Q: What does ML-r2SCAN with HSE06 band edges give for an Y atom occupying a Sr lattice site in SrCaSi in No. 62 (under the most favorable growth conditions for the defect) (remark: further charges may be stable)?
A: The formation energy with the Fermi level at midgap is 0.0 eV.

Q: What does an ML model of the study of a defect (r2SCAN, against HSE06's band edges) give for a H interstitial defect in niobium oxynitride (NbON) in No. 39 (remark: further charges may be stable)?
A: The defect formation energy at mid-gap under the most favorable growth conditions is 0.3 eV.